Formula & Symmetry & System & Method & Remark & Result \\
\hline
Ga(010)/ζ-Fe2N-structured V₂C(110) & - & - & ML-r2SCAN+rVV10 & this method failed a lab check & work of separation 3.25 J/m² \\
CsSr₂B₅O₁₀ & P2₁/m & - & ML-r2SCAN & - & static dielectric constant 7.0 \\
PbCr₂Sn₃O₈(PO₄)₄ & P1 & - & ML-r2SCAN+rVV10 & - & formation energy -1.98 eV per atom \\
In₀.₆P₀.₂₈W₀.₁₂O₁.₉₆ glass & - & - & ML-r2SCAN+rVV10 & a learned potential made the glass & formation energy -2.12 eV/atom \\
Mg₄CrMnInAl & R3m & (011̄8) slab & ML-r2SCAN & - & surface energy 0.93 J/m² \\
Al₂O₃ & R3̄c & Al-site Cr & ML-DD-RSH-CAM & further charges may be stable & transition level above valence band (+1/0) 2.08 eV \\
Fr₂NaInF₆ & Fm3̄m & - & ML-r2SCAN & - & shear modulus 21.8 GPa \\
Sr9Hf2Si3Sn9Au4 & P-3m1 & - & ML-r2SCAN & - & formation energy -0.69 eV per atom \\